Estimates, from a fitted model

Columns: ML-estimated forbidden gap [eV]; ML-estimated thermal conductivity κ [W/(m K)]; ML-estimated static dielectric constant
NSb(ClO4)2, 4.2, 1.65, 6.2
Sr2Fe4HgTeO12, 2.1, 2.13, 21.8
Rb2Na0.9K0.1NiF6, 2.5, 1.83, 6.2
ScGaN2, 3.4, 15.0, 17.7
Rb3Na4B7O14, 5.6, 1.63, 6.4
K2Ir3AgS6, 1.3, 3.09, 10.5
Tb4Te3Br6, 2.2, 0.94, 10.6
TiAgSe2, 0.44, 0.72, 27.1
BaNb2Ni2H2O9 (P212121), 2.7, 1.84, 18.0
GeTi0.02S0.98, 1.5, 1.94, 20.6
In0.7HgSe4Ga1.3, 1.8, 1.01, 12.6
Ag1.2Al0.8O1.9, 2.6, 5.9, 10.8
LaBr3O9, 5.3, 1.46, 8.8
RbEuS1.92Te0.08, 1.8, 1.79, 9.6
Sn0.2Ti0.8O2, 3.1, 5.7, 54
NiTe2PSe, 0.76, 2.66, 14.7
Ni0.32Mg0.68O (Fm-3m), 4.4, 16.5, 9.5
Sr3Sc2Cu2Se2O5, 2.8, 2.17, 18.4
nickel(II) metaphosphate, 5.0, 5.8, 6.0
Ba2CuSi3, 0.35, 2.17, 20.0
Al2S2.82Te0.18, 3.5, 2.07, 8.9
Cr2Ag0.8Li0.2S4, 1.1, 1.69, 12.4
Rb2Sn4NiS10, 1.8, 0.92, 11.4
SPbBiO, 0.9, 1.52, 138